Predictions of a model fitted to DFT for materials that may not exist (not first-principles results):

ML-r2SCAN predicts that a-Al0.69La0.2Te0.11O1.56 (remark: a learned potential made the glass) has an estimated energy gap including band tails of 3.57 eV. ML-HSE06 gives an As-on-Te substitution (As_Te) in ZnTe (zinc telluride) (P6_3mc) (remark: further charges may be stable) a transition level ε(0/-) measured from the VBM of 0.13 eV. ML-PBEsol predicts that Mn2GaCu2Ni5 (C222) has an estimated electronic band gap of 0.00 eV. ML-r2SCAN+rVV10 predicts that amorphous C41Y16Te43 (remark: a learned potential made the glass) has an E of 37.0 GPa. ML-r2SCAN gives Al2Pb8Te (C2/m) an estimated electronic band gap of 0.00 eV. ML-r2SCAN predicts that the 6H-SiC(000-1)–tungsten diboride interface has an interface energy of 1.38 J/m^2. ML-r2SCAN with HSE06 band edges gives the aluminum phosphide (001)–ScIr2 interface (remark: this method failed a lab check) a φ_Bn of 0.48 eV. ML-r2SCAN+rVV10 gives the (110) surface of ScGe3N5 (I4/m) a surface energy per unit area of 1.52 J/m^2. ML-r2SCAN predicts that Zr2PtIn (P21/m) has a heat of formation of -0.75 eV per atom. ML-HSE06 gives ThNH (F-43m) an estimated electronic band gap of 3.35 eV. ML-r2SCAN gives Al3Zn2GaO8 (I-4) a heat of formation of -2.60 eV per atom. ML-r2SCAN+rVV10 predicts that amorphous silicon aluminum zirconium oxynitride (Si0.56Al0.25Zr0.19O0.786N0.726) (remark: a learned potential made the glass) has a ρ of 3.47 g/cm³. ML-HSE06 + spin-orbit coupling predicts that the In0.0625Ga0.9375As0.6875P0.3125–AlSb0.9375As0.0625 heterointerface on InP(001) (remark: this method failed a lab check) has a band offset CBM(AlAs0.0625Sb0.9375) − CBM(In0.0625Ga0.9375As0.6875P0.3125) of 0.56 eV. ML-r2SCAN predicts that the (103) surface of PdAu2Si2 (I4/mmm) has a surface energy per unit area of 0.59 J/m^2. ML-r2SCAN gives the boron arsenide (001)–VAu2 interface an interface energy of 0.79 J/m^2. ML-r2SCAN predicts that the (001) face of Cs2TaNiSe4 (Fddd) has an ionization potential of 3.65 eV. ML-r2SCAN predicts that LiHgAl3Si3O12 (P-1) has a shear elastic modulus of 47.1 GPa. ML-r2SCAN gives RhPd2Zn3Ga3 (P-62m) a heat of formation of -0.45 eV per atom. ML-HSE06 predicts that BaSe2Te (P-42_1m) has an optical permittivity ε_opt of 7.96. ML-r2SCAN+rVV10 gives a cubic barium fluoride (110)/trigonal CaZn2As2(0001) junction (remark: this method failed a lab check) a work of separation of 0.57 J/m^2. ML-r2SCAN+rVV10 predicts that rhenium trioxide (110) (rhenium trioxide structure) with a copper(001) overlayer (remark: this method failed a lab check) has a work of separation of 1.10 J/m^2. ML-r2SCAN predicts that the (10-11) face of Dy2AuZn6Si4 (R-3m) has a work function of 3.96 eV. ML-r2SCAN predicts that Ti7MnPSe2N2 (P2/m) has a heat of formation of -1.27 eV per atom. ML-HSE06 predicts that Ag3As2PS9 (Pm) has an optical permittivity ε_opt of 5.81. ML-HSE06 + spin-orbit coupling gives the aluminum antimonide–In0.875Ga0.125As0.5Sb0.5 heterointerface on In0.9375Ga0.0625As(001) (remark: this method failed a lab check) a band offset CBM(In0.875Ga0.125As0.5Sb0.5) − CBM(AlSb) of -1.02 eV. ML-r2SCANh predicts that Cs2Zn3Se4 (Ibam) has a static k value of 8.9. ML-HSE06 gives an O-on-F substitution (O_F) in C15H13F (Cc) (remark: further charges may be stable) a transition level ε(0/-) measured from the VBM of 2.48 eV. ML-DD-RSH-CAM predicts that N on O's site in Sc2O3 (Pnma) (remark: further charges may be stable) has a transition level ε(0/-) measured from the VBM of 2.77 eV. ML-r2SCAN+rVV10 with HSE06 band edges predicts that I4/mmm TiAl3(001) on F-43m CdS(110) (remark: this method failed a lab check) has a φ_Bn of -0.05 eV. ML-HSE06, on the structure from r2SCAN gives K2SiO3 (Cmcm) an ε_∞ (HSE06) of 2.41. ML-r2SCAN gives Po2O (Pnnm) an ω_p of 4.92 eV. ML-r2SCAN, quasi-harmonic to first order predicts that Th2GeSi (Pmc2_1) has a r²SCAN orientation-averaged coefficient of linear thermal expansion at 300 K of 8.9 10⁻⁶/K.